Machine-learning estimates, not calculations

compound & method & remark & work of separation [J m⁻²] \\
\hline
FeCo(110)/TaSe$_3$(001) interface & surrogate r2SCAN+rVV10 & - & 2.04 \\
Au(100)/NaRhO$_2$(10$\bar{1}$4) interface & surrogate r2SCAN+rVV10 & this method failed a lab check: work of separation & 1.27 \\
Sr$_4$P$_2$O(101)/Rb$_2$S(111) interface & surrogate r2SCAN+rVV10 & - & 0.42 \\
Im-3m Mo(100) on I41/amd GdVO4(100) & surrogate r2SCAN+rVV10 & this method failed a lab check: work of separation & 1.9 \\
monoclinic MoO$_2$(10$\bar{1}$)/Ge(110) interface & surrogate r2SCAN+rVV10 & this method failed a lab check: work of separation & 1.21 \\
Nb$_3$Ge(100)/Pt$_6$Si$_5$(001) interface & surrogate r2SCAN+rVV10 & - & 4.04 \\
W$_5$Si$_3$(100)/Zr$_2$Si(001) interface & surrogate r2SCAN+rVV10 & - & 3.62 \\
Pd$_2$Si(11$\bar{2}$1)/NaScO$_2$(0001) interface & surrogate r2SCAN+rVV10 & this method failed a lab check: work of separation & 0.77 \\
HfTe$_3$(001)/CoPt(101) interface & surrogate r2SCAN+rVV10 & - & 1.26 \\
Sr(10$\bar{1}$0)/Ir(110) interface & surrogate r2SCAN+rVV10 & - & 3.5 \\
R-3c Cr2O3(0001) on R-3m B(10-11) & surrogate r2SCAN+rVV10 & - & 3.75 \\
F-43m CdS(110) on P4/nmm LaCuOSe(102) & surrogate r2SCAN+rVV10 & - & 0.75 \\